The numbers that follow are not calculations or measurements: all are machine-learned estimates of what the specified method would give. Some random noise has been added.

The ML-HSE06 number for the pair binding strength (energy by which the neutral pair lies below its separate neutral constituents) of substitutional Ca on the Mg site adjacent to interstitial Ni in rock-salt MgO is 0.9 eV.
We consider the O_i defect immediately neighbouring the Zr interstitial in Sc2O3, for which the ML-HSE06 neutral-state binding energy is 6.2 eV.
Note on an extra Mo atom between lattice sites with one Au atom in an interstitial position as its nearest neighbour in Ge: pair dissociation energy (energy needed to split the neutral pair into isolated neutral defects) with ML-HSE06 is 1.2 eV.
At the ML-r2SCAN level, the dopant segregation energy (best interface site relative to the semiconductor interior, negative if the interface is preferred) for the ScRh/Si(001) interface with interstitial Au (remark: an idealized interface) is about -2.6 eV.
The neutral complex binding energy that ML-HSE06 assigns to one C atom in place of a host O atom and Br occupying one O site on neighbouring sites in In2O3 (Ia-3) is about 1.3 eV.
We report the ML-r2SCAN+rVV10 work of separation after relaxation for a layer of Rh(111) on a substrate of In2O3(0001) (corundum structure) with 2/3 ML of Cl sandwiched between them (remark: this method failed a lab check: a work of adhesion's change between two substrates) as 0.6 J/m².
Next is the interface between Cu(111) and BaO-ended cubic perovskite-type BaZrO3(001) containing an amount of O equivalent to 0.10 ML (remark: this method failed a lab check: a work of adhesion's change between two substrates), where ML-r2SCAN+rVV10 puts the relaxed adhesion energy (work per area to split the interface, minimized over which surface keeps the impurity) at about 0.82 J/m².
[ML-r2SCAN+rVV10] The relaxed work of adhesion for TiAl(101) bonded to fluorite-type CaF2(111) with an amount of Si equivalent to 0.43 ML in between (remark: this method failed a lab check: a work of adhesion's change between two substrates) is 0.5 J/m².
With ML-HSE06, the pair dissociation energy (energy needed to split the neutral pair into isolated neutral defects) for one Sc atom in place of a host Ge atom immediately neighbouring Au at an interstitial site in SiGe, ordered as zinc blende (the real alloy is random) is 3.22 eV.
The short answer is that the ML-HSE06 pair binding energy for vanadium occupying one Si site paired with Ga substituting for Si at nearest-neighbour distance in SiGe (F-43m) (remark: all defects neutral) is 1.03 eV.
The predicted trap binding energy (last interstitial only, all species neutral, positive if trapped) for an interstitial Mo atom trapped by a dopant-vacancy complex of composition Si3V in Ge, using ML-HSE06, is about 4.0 eV.
The value we adopt for the ML-r2SCAN+rVV10 relaxed separation work (lower of the values for leaving the impurity on the film or on the substrate) of the Bi(0001)/La2O3(0001) (A-type sesquioxide structure) junction incorporating 1.71 ML of Cl (remark: this method failed a lab check: a work of adhesion's change between two substrates) is 0.7 J/m2.
Here the interfacial work of separation (both surfaces relaxed, impurity retained by the one that binds it more strongly) for Au(111) on PdSi(111) (MnP structure) with Cl at an areal density of 13.5 nm^-2 trapped beneath the film (remark: not checked against measurements) is given by ML-r2SCAN as 0.92 J/m².
